Estimates, from a fitted model

# ML-estimated bulk modulus K [GPa]; ML-estimated atomic volume [Å³]; ML-estimated Debye temperature [K]; ML-estimated elastic modulus [GPa]; ML-estimated heat of formation [eV/atom]
Li4Ge24: 63 20.3 323 90 -0.06
CoS$_4$Nb$_2$: 99 16.79 366 140 -1.10
Bi$_4$Pb$_7$S$_{13}$ (C2/m, no. 12): 42.0 25.9 184 55 -0.41
MoSe2O9: 23.4 14.57 261 39 -1.00
FeBe: 163 9.36 698 260 -0.18
K2IrO3: 58 16.15 271 65 -1.37
RhOs$_4$: 367 13.90 457 584 -0.02
NaHgTe$_2$: 23.7 30.3 130 25 -0.49
CaMnNi: 61 19.02 295 75 -0.12
Pr$_3$RhB$_7$: 147 12.97 499 240 -0.60
Mg$_{0.37}$Fe$_{0.63}$O: 156 9.91 585 190 -2.07
Sm$_6$MnNiGe$_2$O$_{15}$: 145 13.19 401 150 -3.05
CaP$_2$ (P6$_3$/mmc, no. 194): 49.9 20.9 403 80 -0.87
Y$_6$FeO$_2$: 79 21.4 298 110 -1.39
SrTl$_2$Hg$_2$: 36.5 27.4 123 34 -0.34
HgN$_2$ (Pa$\bar{3}$, no. 205): 29.0 19.38 151 34 0.29
Cs$_3$O$_4$: 23.3 24.8 147 20 -1.18
Re3C0.96Ag0.04 (P-6m2): 388 12.34 439 480 -0.07
Au1 N1 Zr2: 174 15.94 312 190 -1.22
ZrCuSi: 141 15.62 461 220 -0.71
LiBiCr4O8: 153 10.88 471 170 -2.14
V$_{0.86}$Mo$_{0.14}$O$_2$: 136 11.13 542 160 -2.42
Fe$_2$Zr$_2$O$_7$: 190 11.17 562 220 -2.81
K$_{0.19}$Pd$_{0.81}$Se$_2$: 36.4 23.2 190 41 -0.38
Sr$_{0.75}$Eu$_{1.25}$ZnP$_2$: 54 24.1 281 90 -1.17
Ni$_2$(SeO$_4$)$_3$: 45.2 13.07 349 72 -0.84
AsBNb: 192 13.32 527 310 -0.69
TiB$_{1.4}$Ga$_{0.6}$: 182 10.81 789 360 -0.84
Cs3P7: 11.5 33.6 147 15 -0.52
CoGd2InO6 (Pnma): 176 12.02 421 190 -2.73
Sr$_2$Ag$_3$Se$_5$O$_{18}$: 53 14.57 264 49 -1.17
SrCoIr$_2$Br$_2$Cl$_8$: 21.2 25.2 161 25 -1.16